Surrogate-model predictions

[ML-r2SCAN] Si2N2O (Cmc21), interstitial Co diffusion, orthorhombic, charge +3: hopping barrier for long-range diffusion = 0.69 eV
[estimated r2SCAN] Si, F_Si + V_Si complex in charge state -1, diamond-cubic: hopping barrier for long-range diffusion = 1.85 eV
[ML-predicted HSE06] SiC, interstitial He atoms, q = +2, 4H: energy barrier for diffusion (excluding formation) = 2.05 eV
[ML-r2SCAN] WS2 (P63/mmc), interstitial F diffusion, bulk 2H, charge +1: diffusion barrier = 1.35 eV
[ML-r2SCAN] GaN (P63mc), mobile interstitial Ru with charge 0, wurtzite: rate-limiting migration barrier = 1.28 eV
[surrogate r2SCAN] HfO2 (Pca21), vacancy-mediated As diffusion, polar orthorhombic, on O's site, paired with a vacancy of O, charge -1: migration barrier = 2.98 eV
[ML-estimated HSE06] C (Fd-3m), S hopping via vacancies, diamond-cubic, on C's site, paired with a vacancy of C, charge -2: activation energy for migration = 7.7 eV
[estimated HSE06] Ga2O3 (C2/m), +1 state of the interstitial Re atom, β-phase: migration barrier = 1.5 eV
[ML-r2SCAN] LiTaO3 (R3c), Fe atom at an interstitial site, q = 0, rhombohedral: diffusion barrier = 0.82 eV
[ML-r2SCAN] GaSb, vacancy-assisted Ge on Ga sites (with V_Ga), q = -1, zinc-blende: activation energy for migration = 1.65 eV
[estimated r2SCAN] ZrO2, Zn_Zr + V_Zr complex, q = -6, tetragonal: migration energy = 2.53 eV
[surrogate r2SCAN] HfSiO4, Te interstitial, q = +6, zircon-type: migration barrier = 2.31 eV
[ML-HSE06] LaAlO3 (R-3c), mobile interstitial Se with charge +2, rhombohedral: energy barrier for diffusion (excluding formation) = 1.61 eV
[ML-r2SCAN] Ge, K interstitial carrying total charge +1, diamond-cubic: hopping barrier for long-range diffusion = 1.32 eV
[estimated r2SCAN] CaF2, Au interstitial carrying total charge +3, fluorite-type: energy barrier for diffusion (excluding formation) = 2.23 eV
[ML-estimated r2SCAN] quartz-type GeO2, Mo atom at an interstitial site in charge state +2: migration barrier = 1.27 eV
[estimated r2SCAN] ZnO (P63mc), Fe interstitial with charge 0, wurtzite: migration barrier = 0.69 eV
[estimated r2SCAN] ZnSe (F-43m), ruthenium migration by the interstitial mechanism, zinc-blende, charge 0: migration barrier = 0.77 eV
[ML-predicted HSE06] TiO2 (P42/mnm), Ru interstitial carrying total charge +3, rutile: energy barrier for diffusion (excluding formation) = 2.16 eV
[estimated HSE06] BN, interstitial I in the -1 charge state, zinc-blende: rate-limiting migration barrier = 2.78 eV
[ML-HSE06] zinc-blende InP, Cl_P bound to a nearest-neighbour P vacancy in the +3 charge state: activation energy for migration = 2.26 eV
[surrogate r2SCAN] SrTiO3 (I4/mcm), phosphorus migration by the interstitial mechanism, tetragonal, charge +3: migration energy = 1.16 eV
[estimated r2SCAN] La2O3 (P-3m1), Ag migration by the vacancy mechanism, hexagonal, on La's site, paired with a vacancy of La, charge -5: migration energy = 1.34 eV
[ML-predicted HSE06] Y2O3 (Ia-3), W on interstitial sites, q = 0, bixbyite: migration barrier = 2.01 eV